{"formula": "N3C2", "sg": "P-3m1", "xc": "ML-r²SCAN", "bulk elastic modulus [GPa]": 16.0}
{"formula": "CaMg4Ir", "sg": "Pmma", "xc": "ML-r²SCAN", "bulk elastic modulus [GPa]": 44.9}
{"formula": "Ru2CoO4", "sg": "No. 62", "xc": "ML-r2SCAN+U", "bulk elastic modulus [GPa]": 217}
{"formula": "Bi2Ni2TiMg", "sg": "No. 122", "xc": "ML-r²SCAN", "bulk elastic modulus [GPa]": 99}
{"formula": "K2SnGe2O6(OH)2", "sg": "P-1", "xc": "ML-r²SCAN", "bulk elastic modulus [GPa]": 48.0}
{"formula": "W3In2Ta3Se14", "sg": "No. 10", "xc": "ML-r2SCAN+D4", "bulk elastic modulus [GPa]": 36.5}
{"formula": "La4YTe7", "sg": "C2/m", "xc": "ML-r2SCAN+rVV10", "bulk elastic modulus [GPa]": 45.7}
{"formula": "ZnSnS2O8", "sg": "No. 148", "xc": "ML-r²SCAN", "bulk elastic modulus [GPa]": 71}